Estimates for ideal, clean interfaces

compound; method; remark; result
R-3m Bi(01-15) on P63/mmc SrAgP(0001); ML-predicted r2SCAN+rVV10; this method failed a lab check: work of separation; work per unit area to separate the interface into two free surfaces 1.14 J m-2
tetragonal Mo3B2(201)/cubic AlSb(110) junction; ML-predicted r2SCAN+rVV10; this method failed a lab check: work of separation; work per unit area to separate the interface into two free surfaces 2.16 J m-2
Pm-3m HfIr3(111) on P63/mmc Nb2AlC(0001); ML-predicted r2SCAN+rVV10; -; work per unit area to separate the interface into two free surfaces 5.88 J m-2
monoclinic Ni3Sn4(100)/monoclinic Sr2Ru3O10(100) junction; ML-predicted r2SCAN+rVV10; -; work per unit area to separate the interface into two free surfaces 1.68 J m-2
cubic RbBr(100)/tetragonal ZnGeAs2(100) junction; ML-predicted r2SCAN+rVV10; -; work per unit area to separate the interface into two free surfaces 0.16 J m-2
orthorhombic KNbO3(010)/cubic PbTiO3(110) junction; ML-predicted r2SCAN+rVV10; -; work per unit area to separate the interface into two free surfaces 2.53 J m-2
hexagonal Ru(0001)/tetragonal Nb3B2(100) junction; ML-predicted r2SCAN+rVV10; -; work per unit area to separate the interface into two free surfaces 5.46 J m-2
tetragonal MgF2(110)/tetragonal CdSiAs2(101) junction; ML-predicted r2SCAN+rVV10; -; work per unit area to separate the interface into two free surfaces 0.37 J m-2
P63/mmc Re(0001) on P6/mmm SrPd5(0001); ML-predicted r2SCAN+rVV10; -; work per unit area to separate the interface into two free surfaces 4.51 J m-2
cubic TiRu(111)/hexagonal ZnO(10-10) junction; ML-predicted r2SCAN+rVV10; this method failed a lab check: work of separation; work per unit area to separate the interface into two free surfaces 2.79 J m-2
P42/mnm MgF2(110) on Fm-3m BaF2(110); ML-predicted r2SCAN+rVV10; -; work per unit area to separate the interface into two free surfaces 0.55 J m-2
cubic CoAl(100)/monoclinic MoO2(010) junction; ML-predicted r2SCAN+rVV10; -; work per unit area to separate the interface into two free surfaces 2.91 J m-2
tetragonal SmSF(001)/cubic MgS(100) junction; ML-predicted r2SCAN+rVV10; -; work per unit area to separate the interface into two free surfaces 0.34 J m-2
orthorhombic Ag3Sn(001)/tetragonal Na2HgO2(001) junction; ML-predicted r2SCAN+rVV10; this method failed a lab check: work of separation; work per unit area to separate the interface into two free surfaces 0.44 J m-2
orthorhombic Y3Ge5(011)/tetragonal Ba2HfS4(001) junction; ML-predicted r2SCAN+rVV10; this method failed a lab check: work of separation; work per unit area to separate the interface into two free surfaces 0.94 J m-2
double perovskite Ca3WO6(001)/cubic KNiF3(100) junction; ML-predicted r2SCAN+rVV10; -; work per unit area to separate the interface into two free surfaces 2.08 J m-2
cubic Mo3Si(100)/tetragonal BaS3(001) junction; ML-predicted r2SCAN+rVV10; this method failed a lab check: work of separation; work per unit area to separate the interface into two free surfaces 3.13 J m-2
half-Heusler LiAlSi(110)/tetragonal GeO2(110) junction; ML-predicted r2SCAN+rVV10; -; work per unit area to separate the interface into two free surfaces 1.31 J m-2
Fm-3m Cu(110) on I-42m NiSi3P4(100); ML-predicted r2SCAN+rVV10; this method failed a lab check: work of separation; work per unit area to separate the interface into two free surfaces 2.24 J m-2
Fm-3m Ni(111) on F-43m InSb(100); ML-predicted r2SCAN+rVV10; this method failed a lab check: work of separation; work per unit area to separate the interface into two free surfaces 2.28 J m-2
cubic CdTe(110)/orthorhombic InS(010) junction; ML-predicted r2SCAN+rVV10; -; work per unit area to separate the interface into two free surfaces 0.48 J m-2
cubic PdCu3(110)/MAX-phase V2GaC(0001) junction; ML-predicted r2SCAN+rVV10; -; work per unit area to separate the interface into two free surfaces 4.33 J m-2
Pb(111) bonded to pseudobrookite-structured Ta3N5(110); ML-predicted r2SCAN+rVV10; this method failed its lab check; reversible work per unit area to separate the interface into two free surfaces 0.82 J m-2
tetragonal MgF2(101)/orthorhombic AlO2H(100) junction; ML-predicted r2SCAN+rVV10; -; work per unit area to separate the interface into two free surfaces 1.75 J m-2